# Output of a DFT surrogate for known or invented materials

## LaAsO4 in Cmcm
ML-r²SCAN results
remark: without LO-TO splitting
ω_max(Γ): 898 cm-1

## YMgCuAs2 in P3m1
ML-r²SCAN results
remark: without LO-TO splitting
ω_max(Γ): 284 cm-1

## Cd4Se3S in P-43m
ML-r²SCAN results
remark: without LO-TO splitting
ω_max(Γ): 248 cm-1

## NaTlHgF6 in P4_2nm
ML-r²SCAN results
remark: without LO-TO splitting
ω_max(Γ): 484 cm-1

## CaPdIn in Pnma
ML-r²SCAN results
remark: without LO-TO splitting
ω_max(Γ): 190 cm-1

## BaGa2As2O in R3m
ML-r2SCANh results
remark: without LO-TO splitting
ω_max(Γ): 609 cm-1

## Ca3Co3Te2RhO15 in P63
ML-r²SCAN results
remark: without LO-TO splitting
ω_max(Γ): 721 cm-1

## Na4Cu6O5 in P31c
ML-r2SCAN+U results
remark: without LO-TO splitting
ω_max(Γ): 675 cm-1

## Ag2BeSiO4 in Pca21
ML-r²SCAN results
remark: without LO-TO splitting
ω_max(Γ): 976 cm-1

## CuSbNbO6 in P-31c
ML-r²SCAN results
remark: without LO-TO splitting
ω_max(Γ): 726 cm-1

## Zn7HgSe8 in P63/m
ML-r²SCAN results
remark: without LO-TO splitting
ω_max(Γ): 231 cm-1

## AgAs2 in P21/c
ML-r²SCAN results
remark: without LO-TO splitting
ω_max(Γ): 258 cm-1